Estimates for ideal, clean interfaces

formula & method & remark & work per unit area to separate the interface into two free surfaces [J m-2] \\
\hline
MgCu2(110) [Fd-3m]/SiO2(10-10) [P3221] junction & estimated r2SCAN+rVV10 & this method failed a lab check: work of separation & 2.49 \\